Source of all values: a machine-learned model estimating the named method's output, not calculations or measurements. Some random noise has been added.

The minimum segregation energy (interface minus semiconductor interior, at the most favourable site) obtained with estimated r2SCAN for the ZrGe2/Ge(001) heterointerface hosting a substitutional sulfur atom (remark: an idealized interface) is -2.85 eV.
When the CuAu(101)-on-Zr-terminated ZrB2(0001) (aluminium diboride type) interface carrying fluorine at an areal density of 9.0 nm^-2 (remark: not checked against measurements) is treated with estimated r2SCAN, the relaxed separation energy per unit area is 0.4 J/m².
[estimated r2SCAN] The interfacial dopant segregation energy for one sulfur atom in place of a host Ge atom at the boundary between Ge(110) and a film of RhSi (remark: an idealized interface) is -2.63 eV.
Density functional theory with estimated HSE06 puts the binding energy (positive if they attract) (between neutral defects) for the Cu–vacancy pair in α-Ge at about 0.6 eV.
Note that the estimated HSE06 neutral complex binding energy for a complex of the nitrogen adatom and a single hafnium atom replacing Mo at nearest-neighbour separation in 1L-MoS2 is 1.1 eV.
Within estimated HSE06, the E<sub>b</sub> (neutral defects, positive = bound) for substitutional As neighboring the Ni interstitial in elemental silicon-I comes to 0.62 eV.
For the incremental interstitial binding energy for the carbon interstitial bound to a single Zn3V defect in Si (remark: all defects neutral), the estimated HSE06 value is 2.9 eV.
The value we adopt for the estimated HSE06 pair binding energy (neutral charge states, negative if unbound) of the Ge_Te substitutional defect and sodium on the Te sublattice on neighbouring sites in 1L-MoTe2 is 0.39 eV.
Entry for the complex formed by Si-site Na and Zr-site Sb in zircon-type ZrSiO4: estimated HSE06 Eb for neutral defects (positive means attraction) = 5.0 eV.
With the estimated HSE06 functional, the complex binding energy (neutral pair from neutral constituents, > 0 is attractive) for a vacancy of Ge next to interstitial Nb in diamond-cubic Ge (Fd-3m) works out to 3.1 eV.
Method: estimated r2SCAN; property: interface segregation energy (referenced to the dopant inside the semiconductor, negative if the best interface site attracts it); structure: zinc substituting for Si located at the Si(110)/TaIr3 (relaxed from COD 1538001) boundary (remark: an idealized interface); value: about -2.6 eV.
When the tantalum interstitial in the interfacial region of RhGa (relaxed from COD 1540930)/Si(001) (remark: an idealized interface) is treated with estimated r2SCAN, the interfacial dopant segregation energy is -1.92 eV.
